Surrogate-model predictions (not first-principles results)

Zn3MnS4 (space group Pmn2_1), P_S defect by ML-r2SCAN with HSE06 band edges (remark: further charges may be stable) -> acceptor level (0/-1) above E_v 1.00 eV
AgZnGaTe3 (space group Cm), C_Te defect by ML-HSE (remark: further charges may be stable) -> acceptor level (0/-1) above E_v 0.11 eV